PtCO4 [I41md, no. 109] by ML-DFT (r2SCAN) -> predicted E_g 1.02 eV
Sr2Ni2Zn15 [R-3m, no. 166] by ML-DFT (r2SCAN) -> predicted E_g 0.00 eV
Zr4AuC2 [Cmcm, no. 63] by ML-DFT (r2SCAN) -> predicted E_g 0.00 eV
AgGeF3 [P3, no. 143] by ML-r²SCAN+rVV10 -> predicted E_g 2.92 eV